Surrogate-model predictions

trigonal Ag₂BaS₂(0001) with a tetragonal TeO₂(110) overlayer by ML-r2SCAN+rVV10 => work of separation per unit area 0.57 J/m²
trigonal Ta₂C(0001) with a hcp Er(0001) overlayer by ML-r2SCAN+rVV10 => work of separation per unit area 3.6 J/m²
tetragonal ZrO₂(101) with a cubic Ni₃Ge(100) overlayer by ML-r2SCAN+rVV10 (remark: this method failed a lab check: work of separation) => work of separation per unit area 1.94 J/m²
Pmmn Cu3Ge(001) on Pm-3m MgAg(111) by ML-r2SCAN+rVV10 => work of separation per unit area 2.16 J/m²
cubic GaN(100) with a sodalite-type Ca₄Al₆O₁₃(100) overlayer by ML-r2SCAN+rVV10 => work of separation per unit area 2.29 J/m²
P63mc CdSe(10-10) on I4/mmm Rb2HgO2(110) by ML-r2SCAN+rVV10 => work of separation per unit area 0.46 J/m²
Cr(110)/Ti-ended Ti₂GaC(0001) (211 MAX type) by ML-r2SCAN+rVV10 (remark: this method has passed no lab check, and failed one on pairs that react) => interface separation energy 4.42 J/m²
Fd-3m HfMo2(111) on Fm-3m Cs2GeF6(111) by ML-r2SCAN+rVV10 (remark: this method failed a lab check: work of separation) => work of separation per unit area 0.92 J/m²
hexagonal Mo₂GaC(0001) with a cubic LaSe(100) overlayer by ML-r2SCAN+rVV10 => work of separation per unit area 2.24 J/m²
α-Ga(100) with a hexagonal Re(101̄0) overlayer by ML-r2SCAN+rVV10 => work of separation per unit area 3.48 J/m²
I41/a SrZnF4(112) on R-3m Ba2PCl(0001) by ML-r2SCAN+rVV10 => work of separation per unit area 0.6 J/m²
cubic Li₂S(111) with a hexagonal Sc₅Si₃(0001) overlayer by ML-r2SCAN+rVV10 (remark: this method failed a lab check: work of separation) => work of separation per unit area 0.97 J/m²
P63/mmc Ti(0001) on P63/mmc Sr(0001) by ML-r2SCAN+rVV10 => work of separation per unit area 1.92 J/m²
rhombohedral KPrTe₂(0001) with an orthorhombic YSi(001) overlayer by ML-r2SCAN+rVV10 (remark: this method failed a lab check: work of separation) => work of separation per unit area 0.34 J/m²
R-3m PdCoO2(01-12) on R-3 MgPSe3(0001) by ML-r2SCAN+rVV10 (remark: this method failed a lab check: work of separation) => work of separation per unit area 0.59 J/m²
rhombohedral RbDyS₂(0001) with an orthorhombic InS(010) overlayer by ML-r2SCAN+rVV10 => work of separation per unit area 0.35 J/m²